Task: estimate the ML-r²SCAN result for a single silver impurity atom in Pd.
Answer: heat of solution from its element 0.0 eV

Q: What does ML-r2SCAN+rVV10 give for a Bi2S3(100)/NaCl(100) stack (remark: this method failed a lab check)?
A: The work of separation is 0.2 J/m².

Q: What does ML-r²SCAN give for Ag8OF6 (R-3, #148)?
A: The shear modulus is 9 GPa.

Task: estimate the ML-r²SCAN result for a film of MoZr on a-HfSiO4 (remark: a learned potential made the glass).
Answer: unrelaxed work of separation 2.4 J/m²

Task: estimate the ML-r²SCAN result for Cu2GeO4 (P-1, #2).
Answer: hole mass 6 m_e

Task: estimate the ML-r²SCAN result for the HfRh3/InP(100) contact.
Answer: interface energy -0.2 J/m²

Task: estimate the ML-RPBE result for the DyTiAg (11-20) surface (R-3c, #167).
Answer: adsorption energy of CO by RPBE -2.5 eV

Task: estimate the ML model of a learned potential result for a-Pb0.53Si0.47O1.47.
Answer: density 4.3 g/cm³

Task: estimate the ML-r2SCAN+rVV10 result for amorphous silicon lanthanum oxynitride (La/(Si+La) = 0.23, N/(N+O) = 0.33) (remark: a learned potential made the glass).
Answer: density 3.7 g/cm³

Q: What does ML-HSE06 give for RbLiPbF6 (P-31c)?
A: The predicted band gap is 5.8 eV.

Q: What does ML-r²SCAN give for crystalline Ti3Zn on amorphous Al2O3 (remark: a learned potential made the glass; this method failed a lab check)?
A: The effective work function is 3.8 eV.

Task: estimate the ML-r²SCAN result for Hf4ScTi5Sb3P6 (P-3m1, #164).
Answer: shear modulus 74 GPa

Q: What does ML-r2SCAN+rVV10 give for a-In0.42W0.25Sn0.21Mg0.12O1.92 (remark: a learned potential made the glass)?
A: The formation energy is -2.0 eV/atom.

Q: What does ML-r2SCAN+rVV10 give for Rb2ZrP2 (P-4m2, #115)?
A: The static permittivity is 13.

Task: estimate the ML-r2SCAN+rVV10 result for 1L-ZrS3 in contact with Mo(100).
Answer: unrelaxed work of separation 5.8 J/m²

Task: estimate the ML-r²SCAN result for a-Si0.51Na0.27La0.13Ca0.09O1.44 (remark: a learned potential made the glass).
Answer: static dielectric constant 8

Q: What does ML-PBEsol give for Tb2Ni6GaCu9 (Pmm2)?
A: The energy of formation is -0.2 eV/atom.

Q: What does ML-r2SCANh give for ordered K0.5Li1.5TiF6 (R-3, #148)?
A: The static permittivity is 7.

Task: estimate the ML-r2SCAN with HSE06 band edges result for Sb_{Te} in BeTe (F-43m, #216) (remark: further charges may be stable).
Answer: transition level above valence band (0/-1) 0.6 eV

Q: What does ML-r²SCAN give for the MgGa2GeN4 (101) surface (I-42m, #121)?
A: The surface energy is 2.5 J/m2.

Task: estimate the ML-r2SCAN+rVV10 result for the (100) surface of GaNbO4 (P21/c).
Answer: ionization energy 8.0 eV

Task: estimate the ML-r2SCAN+U result for Fe5CaO8 (P21/c, #14).
Answer: energy of formation -1.9 eV/atom

Q: What does ML-r²SCAN give for a single niobium impurity atom in Hf (P63/mmc, #194)?
A: The heat of solution from its element is 0.6 eV.

Task: estimate the ML-r²SCAN result for amorphous SiO2/HfO2 with an oxide layer of 75% Mg and 25% Be (remark: a learned potential made the glass; this method failed a lab check; the HfO2 is largely crystalline).
Answer: threshold shift -0.26 V

Q: What does ML-r²SCAN give for the Fe4Co3Si (010) surface (Pmm2, #25)?
A: The work function is 4.7 eV.

Task: estimate the ML-r2SCAN+rVV10 result for ordered Rb1.5NaLi0.5P (P63/mmc, #194).
Answer: predicted band gap 0.8 eV

Task: estimate the ML-r2SCAN+rVV10 with HSE06 band edges result for I-4 Cu2ZnGeTe4(001) on Cm B4C(010).
Answer: valence offset (film less substrate) 1.4 eV

Q: What does ML-r2SCAN+U+rVV10 give for Ag4Ni3O8 (C2/m) (remark: without LO-TO splitting)?
A: The top optical phonon is 597 cm-1.

Task: estimate the ML-HSE06 result for V3O5Cl (Pmn21, #31).
Answer: predicted band gap 1.5 eV

Q: What does ML-r2SCAN+rVV10 give for Fe(110) in contact with C-terminated W2C(110) (remark: this method failed a lab check)?
A: The work of separation is 3.9 J/m².

Q: What does ML-HSE06 give for BaSb2O(BO3)2 (Pnma, #62)?
A: The predicted band gap is 4.3 eV.

Task: estimate the ML-r2SCAN+rVV10 with HSE06 band edges result for 1L-SnS2 in contact with Au(110) (remark: this method failed a lab check).
Answer: electron barrier 0.2 eV